Surrogate-model predictions

NbN (110) covered by RuAl (110)
functional: ML-r2SCAN+rVV10
remark: this method has passed no lab check, and failed one on pairs that react
work of separation (WoS): 3.8 J m-2

orthorhombic Y3Ge4 (001)/tetragonal FePt (001) interface
functional: ML-r2SCAN+rVV10
work of interfacial separation: 3.4 J m-2

R-3m RbErO2(10-14) on Pm-3m BaZrO3(110)
functional: ML-r2SCAN+rVV10
work of interfacial separation: 1 J m-2

cubic RhSi (110)/tetragonal Nb4O5 (100) interface
functional: ML-r2SCAN+rVV10
work of interfacial separation: 3.8 J m-2

hexagonal Ru (10-10)/WC-type MoP (10-11) interface
functional: ML-r2SCAN+rVV10
work of interfacial separation: 5.3 J m-2

hexagonal BaAg5 (11-21)/CdSb-type ZnAs (100) interface
functional: ML-r2SCAN+rVV10
remark: this method failed a lab check: work of separation
work of interfacial separation: 1.3 J m-2

tetragonal SrS2 (112)/rhombohedral CuAlO2 (01-12) interface
functional: ML-r2SCAN+rVV10
work of interfacial separation: 1.4 J m-2

bcc K (110)/orthorhombic CaTiO3 (010) interface
functional: ML-r2SCAN+rVV10
remark: this method failed a lab check: work of separation
work of interfacial separation: 1 J m-2